According to ML-r²SCAN, the cubic HfMnBi(100) surface (F-43m) has a work function of 3.45 eV.
At the ML-r²SCAN level, trigonal ordered YMg<sub>0.5</sub>Zn<sub>1.5</sub> (P-3m1) shows a plasma frequency of 3.53 eV.
According to ML-r²SCAN, rhombohedral cadmium(II) selenide (R3c) (temperature: 300) has a mean lattice thermal conductivity with one isotope of each element at 300 K by the Boltzmann equation in r2SCAN of 5.4 W/(m K).
According to ML-r²SCAN+U, monoclinic Cr<sub>2</sub>Ti<sub>2</sub>O<sub>7</sub> (Pc) (remark: without LO-TO splitting) has a highest zone-center phonon of 781 cm⁻¹.